Surrogate-model predictions

- Ge, Cr_{i}-Li_{i} associate: estimated DFT-HSE06 binding energy (positive if they attract) (Cr_i(0) + Li_i(+1) → Cr_i–Li_i(+1)) 0.41 eV
- 4H-SiC (P63mc), Bi on Si's site next to In on Si's site: ML-estimated DFT-HSE06 binding energy (positive if they attract) (Bi_Si(+1) + In_Si(-1) → Bi_Si–In_Si(0)) 0.36 eV
- GaAs, In_{Ga}-Ti_{Ga} associate: ML-DFT-HSE06 binding energy (positive if they attract) (between neutral defects) 0.02 eV
- beta-Si3N4, C_{N}-C_{Si} associate: ML-DFT-HSE06 binding energy (positive if they attract) (Fermi level at the valence band's top) 2.27 eV
- anatase TiO2 (I41/amd), Ca on Ti's site next to La on Ti's site: ML-DFT-HSE06 binding energy (positive if they attract) (Fermi level at the host's own trapped hole's level) -0.15 eV
- monoclinic ZrO2 (P21/c), Sn on Zr's site next to Y on Zr's site: ML-estimated DFT-HSE06 binding energy (positive if they attract) (between neutral defects) 0.29 eV
- zinc-blende SiGe, Fe_{i}-Ge_{i} associate, ordered alloy structure: surrogate DFT-HSE06 binding energy (positive if they attract) (Fermi level at mid-gap) 0.62 eV
- baddeleyite-type HfO2, F_{i}-Li_{i} associate: ML-estimated DFT-HSE06 binding energy (positive if they attract) (F_i(-1) + Li_i(-1) → F_i–Li_i(-2)) 0.16 eV
- α-Al2O3, Ga_{Al}-In_{Al} associate: ML-predicted DFT-HSE06 binding energy (positive if they attract) (between neutral defects) 0 eV
- 2H-WSe2 (P63/mmc, no. 194), Mg_{W}-Ta_{W} associate: surrogate DFT-HSE06 binding energy (positive if they attract) (between neutral defects) 0.53 eV
- tetragonal rutile SnO2, B_{Sn}-H_{i} associate: ML-estimated DFT-HSE06 binding energy (positive if they attract) (B_Sn(0) + H_i(+1) → B_Sn–H_i(+1)) 0.92 eV
- AlN, C_{N}-Mn_{Al} associate: ML-estimated DFT-HSE06 binding energy (positive if they attract) (C_N(+3) + Mn_Al(+2) → C_N–Mn_Al(+5)) 0.26 eV
- GaP, Be_{Ga}-Ge_{Ga} associate: estimated DFT-HSE06 binding energy (positive if they attract) (Be_Ga(-1) + Ge_Ga(+1) → Be_Ga–Ge_Ga(0)) 0.35 eV
- wurtzite BeO (P63mc), Li on Be's site next to interstitial C: ML-predicted DFT-HSE06 binding energy (positive if they attract) (Li_Be(-1) + C_i(-2) → Li_Be–C_i(-3)) -0.76 eV
- 2H-WS2 (P63/mmc, no. 194), Ga_{W}-O_{S} associate: surrogate DFT-HSE06 binding energy (positive if they attract) (Ga_W(0) + O_S(0) → Ga_W–O_S(0)) 0.29 eV
- molybdenite (MoS2) (P63/mmc, no. 194), W_{Mo}-W_{Mo} associate: ML-predicted DFT-HSE06 binding energy (positive if they attract) (W_Mo(0) + W_Mo(0) → W_Mo–W_Mo(0)) -0.17 eV